{"formula": "Sc5Ti4Pt", "sg": "P4/mmm", "xc": "ML-DFT-r2SCAN", "estimated band gap [eV]": 0.00}
{"formula": "La₃YAl₄", "sg": "P4/mmm", "xc": "ML-DFT-r2SCAN", "estimated band gap [eV]": 0.00}
{"formula": "BaMnCuAs₂", "sg": "I4̄m2", "xc": "ML-DFT-r2SCAN", "estimated band gap [eV]": 0.00}
{"formula": "SrCa3Mg", "sg": "Pm-3m", "xc": "ML-DFT-r2SCAN", "estimated band gap [eV]": 0.00}